Estimates, from a fitted model

For each compound: ML-estimated forbidden gap [eV]; ML-estimated dielectric constant ε_∞; ML-estimated thermal conductivity [W m⁻¹ K⁻¹]
Cu0.11Ag0.89I | 2.70 4.52 0.235
Li0.2Zn0.8Ge0.86Ga1.14N3 | 3.12 4.93 13.6
PdCl4 (palladium chloride) | 1.42 5.2 3.26
PbGeS4Ag2 | 1.81 7.6 0.352
ZnO0.95S0.05 | 3.15 3.73 17.2
Hg0.25Mg0.75Te (mercury magnesium telluride) | 1.86 6.1 1.52
AlAs0.04Sb0.96 | 1.63 10.0 26.5
LiSnF3 (lithium tin fluoride) | 4.45 2.88 1.79
LiInI3.7Cl0.3O12 | 4.35 3.81 1.08
Ag2ZnGeSe4 | 1.61 7.4 0.59
AlErS2O9 | 7.58 2.74 2.64
Sr0.93Ni0.07S (strontium nickel sulfide) | 2.95 4.40 3.22
Zn2S3O11 | 6.83 2.72 2.49
Na3CoC2Cl0.98Br0.02O6 | 3.64 2.54 1.69
BiGdO8P2 | 5.05 3.67 1.87
orthorhombic Br4GaNa (P212121, no. 19) | 4.60 2.93 0.68
In2Hg0.95Mn0.05Te4 | 0.97 9.7 0.92
SrZn6Al6Se16 (strontium zinc aluminum selenide) | 3.08 5.6 1.36
Zn0.1Mn0.9Ga2Se4 | 2.53 6.5 2.69
NaSnSe2 (sodium tin selenide) | 1.17 8.6 1.53
Ba3SbBO3 | 2.12 5.1 1.79
hexagonal MgMnS3O8 (P63mc, no. 186) | 4.91 2.89 2.25
Tl2TeI5.64Cl0.36 | 1.47 6.9 0.366
K2GeO3 | 4.83 2.58 2.52
Sc4Ta2TiO13 (scandium tantalum titanium oxide) | 3.85 4.75 3.04
Cs3Se4 (cesium selenide) | 1.44 4.59 0.52
Cr4InAgO8 (F-43m) | 2.53 4.74 4.98
InCa3PBr3Cl3 | 2.57 3.72 0.79
LiErS2 (lithium erbium sulfide) | 3.59 5.1 3.01
BaZr0.62Fe0.38O3 (Pm-3m) | 2.11 4.88 3.72
AgInSb4O12 | 2.84 3.90 5.6
Ca2MnTeO6 | 2.84 3.77 2.95